We used a machine-learned model to estimate what the named method would give for every value below; these are not calculations or measurements. Some random noise has been added.

Q: What is the ML-predicted HSE06 neutral-interstitial binding energy for Ge containing one Pd atom in an interstitial position attached to the dopant-decorated vacancy Sb4V? A: 1.7 eV.
The entry for one Sn atom in place of a host Si atom at the interface between Sr5Si3 (relaxed from COD 8101453) and SiGe(001) (remark: an idealized interface) records the ML-predicted r2SCAN interface segregation energy (referenced to the dopant inside the semiconductor, negative if the best interface site attracts it) as -0.3 eV.
Modelling a single Zr interstitial adjacent to substitutional Fe in silicon with ML-predicted HSE06, one finds that the binding energy (cost of moving the two defects far apart, all species neutral) is 2.2 eV.
In the case of a film of Mo(110) on rock salt-type ZrN(110) with 12.4 atoms/nm² of B at the interface (remark: this method has passed no lab check, and failed one on pairs that react), the relaxed work of separation (cost per unit area of detaching the film, with the impurity on the more favourable face) from ML-predicted r2SCAN+rVV10 is 4.2 J/m².
Next is a pair of adjacent defects in SiGe, ordered as zinc blende (the real alloy is random) comprising substitutional B on the Si site and Nb substituting for Ge, where ML-predicted HSE06 puts the neutral complex binding energy at 1.5 eV.
Checked the ML-predicted r2SCAN solute segregation energy (energy with the dopant at its preferred interface site less that with it in the semiconductor) for substitutional Sn on the Si site at the interface of SiGe(001) with an overlayer of Ir2Si (remark: an idealized interface) and got -0.3 eV.
For the Ga-on-In substitution in the first coordination shell of Ag substituting for In in In2O3 (Ia-3), the pair binding energy (neutral charge states, negative if unbound) expected from ML-predicted HSE06 is -0.1 eV.
For silicon containing the Ru_i defect attached to the vacancy-dopant cluster BiV (remark: all defects neutral), we find the ML-predicted HSE06 interstitial-to-cluster binding energy to be about 3.01 eV.
If ML-predicted r2SCAN is used for Mg substituting for Si at the interface that Si(001) forms with ZrVSi (remark: an idealized interface), the resulting interfacial segregation energy (energy at the preferred interface site, taking the semiconductor interior as zero) is about -2.11 eV.
